compound  symmetry  case  theory  ionization potential [eV]
BaCoOTe  Cmcm, orthorhombic  (130) surface plane, from the bulk band edges  ML-DFT-r2SCAN  3.87
Ba3CaMo2O10Ti  C2, monoclinic  (001) surface plane, from the bulk band edges  ML-r2SCAN+U  2.43
InMg2O6Rh  P2_1/c, monoclinic  (011) surface plane, from the bulk band edges  ML-DFT-HSE06  6.50
CaO6V2  C2/m, monoclinic  (20-1) surface plane, from the bulk band edges  ML-DFT-r2SCAN  9.17
F8OsRb  P4/nmm, tetragonal  (001) surface plane, from the bulk band edges  ML-DFT-r2SCAN  8.06
CdIn2S4  I-4, tetragonal  (100) surface plane, from the bulk band edges  ML-r2SCAN+rVV10  7.26
Ge2K2O7Si2  P-3m1, trigonal  (10-12) surface plane, from the bulk band edges  ML-DFT-r2SCAN  5.69
O5WZr  C2/c, monoclinic  (001) surface plane, from the bulk band edges  ML-DFT-HSE06  9.28
Sr2CoTaO6  Fm-3m  (311) surface, from the bulk band edges  ML-DFT-HSE06  6.68
GdPo2Tl  R-3m, rhombohedral  (10-11) surface plane, from the bulk band edges  ML-DFT-r2SCAN  3.92
S12Se2W3  P1, triclinic  (111) surface plane, from the bulk band edges  ML-DFT-r2SCAN  5.44
MgO5Si2  C2/c, monoclinic  (100) surface plane, from the bulk band edges  ML-DFT-HSE06  8.15
FSb3Sr5  I4/mcm, tetragonal  (101) surface plane, from the bulk band edges  ML-r2SCAN+rVV10  2.79
F2Hg2O2  C2/m, monoclinic  (001) surface plane, from the bulk band edges  ML-DFT-r2SCAN  6.49
Cr2CsF11Sr2  I4/mmm, tetragonal  (101) surface plane, from the bulk band edges  ML-DFT-HSE06  7.21
AlCdO4Rh  P4_122, tetragonal  (001) surface plane, from the bulk band edges  ML-DFT-r2SCAN  4.73